Estimates for ideal, clean interfaces

compound	theory	remark	ideal work of separation [J m-2]
TiAl(101) on top of YAlO3(001)	ML-predicted r2SCAN+rVV10	this method failed a lab check: a work of adhesion's change between two substrates	1.7
Ag(001) on top of Ta-terminated TaB2(0001)	ML-predicted r2SCAN+rVV10	this method has passed no lab check, and failed one on pairs that react	3.21
I4/mmm Gd2BiO2(001)/P4/nmm TaMoN(001)	ML-predicted r2SCAN+rVV10	-	2.28
P-3m1 Ac2O3(0001)/P-3m1 La2O3(0001)	ML-predicted r2SCAN+rVV10	-	1.88
Pm-3m TiRu(100)/F-43m TmNiSb(100)	ML-predicted r2SCAN+rVV10	this method failed a lab check: work of separation	3.27
R-3m Bi(01-12)/Pm-3m Fe4N(111)	ML-predicted r2SCAN+rVV10	-	2.57
P6/mmm MgB2(10-10)/R-3m RbSmO2(0001)	ML-predicted r2SCAN+rVV10	this method failed a lab check: work of separation	0.55
Pm-3m YbHg(110)/P4/mmm TaRu(110)	ML-predicted r2SCAN+rVV10	-	2.87
I41md NbAs(101)/P63/mmc Er(0001)	ML-predicted r2SCAN+rVV10	-	3.7
Fm-3m K2PdCl6(100)/P41212 SiO2(001)	ML-predicted r2SCAN+rVV10	-	1.24
P4/mmm CuAu(101)/P4/nmm PbBrF(001)	ML-predicted r2SCAN+rVV10	this method failed a lab check: work of separation	0.44
Im-3m Na(100) on Fm-3m Cu(110)	ML-predicted r2SCAN+rVV10	-	1.28
Pnma NiGe(001)/C2/m TiO(201)	ML-predicted r2SCAN+rVV10	-	2.57
P63/mmc Hf2S(10-10)/Im-3m V(100)	ML-predicted r2SCAN+rVV10	-	3.2
P4/mmm FePt(100) on P63mc CdSe(10-10)	ML-predicted r2SCAN+rVV10	this method failed a lab check: work of separation	1.41
R-3m Y2C(0001)/I41/amd MoB(001)	ML-predicted r2SCAN+rVV10	-	3.48
Pm-3m YPd3(110) on Fm-3m LiF(100)	ML-predicted r2SCAN+rVV10	this method failed a lab check: work of separation	0.78
Pm-3m CoAl(100)/I41md TaAs(001)	ML-predicted r2SCAN+rVV10	-	5.77
Fm-3m HfB12(110)/P-3m1 Ti2O(0001)	ML-predicted r2SCAN+rVV10	-	6.09
Fm-3m Au(110) on P-6m2 WC(11-20)	ML-predicted r2SCAN+rVV10	-	2.96
F-43m AlSb(100) on P213 FeSi(100)	ML-predicted r2SCAN+rVV10	-	2.23
Fm-3m Ag(100)/Fm-3m RbH(110)	ML-predicted r2SCAN+rVV10	this method failed a lab check: work of separation	0.78
P63/m Ti3Se4(10-10) on P63/mcm Mn5Ge3(10-10)	ML-predicted r2SCAN+rVV10	-	1.42
Pm-3m PdCu3(111)/P63mc CdSe(0001)A	ML-predicted r2SCAN+rVV10	this method failed a lab check: work of separation	1.08